Surrogate-model predictions

1. body-centered tetragonal indium(101)/tetragonal copper dialuminide (101) interface: surrogate r2SCAN+rVV10 work of separation 1.5 J/m²
2. Re(0001) on Li2O(110) (antifluorite structure): surrogate r2SCAN+rVV10 (remark: this method failed a lab check: a work of adhesion's change between two substrates) work of separation 1.4 J/m²